Ga₄Ag₁₀Sn₂Te₃Pd₅ [Pmm2, no. 25]
functional: ML-r2SCAN
B_0: 90 GPa

CaLa₂PtO₆ [P2₁/c, no. 14]
functional: ML-r2SCAN
B_0: 146 GPa